These calculated values have been blurred a little, so none is exact.

For a cadmium bromide/In2Se3-tet van der Waals heterostructure (remark: this method failed a lab check: barrier for holes), the valence-band offset (In2Se3-tet minus CdBr2) at the approximate r2SCAN+rVV10 with HSE06 band edges level of theory is about 2.51 eV.
The double acceptor level (-/2-) above Ev obtained with approximate HSE for Al on Hf's site next to Ta on Hf's site in monoclinic HfO2 (P21/c) is about 5.5 eV.
Modelling a gallium selenide/tungsten ditelluride van der Waals heterostructure (remark: this method failed a lab check: barrier for holes) with approximate r2SCAN+rVV10 with HSE06 band edges, one finds that the valence-band offset (WTe2 minus GaSe) is 1.87 eV.
For a system consisting of pentatantalum trisilicide on top of silicon (111), the approximate r2SCAN with HSE06 band edges hole barrier height is 0.94 eV.
Q: What is the approximate r2SCAN+rVV10 with HSE06 band edges conduction-band offset (Ba3W2O9 minus PrAlO3) for the R-3c Ba3W2O9 (11-23)/R-3c praseodymium aluminate (11-20) heterojunction (remark: 4f levels left out)? A: -1.16 eV.
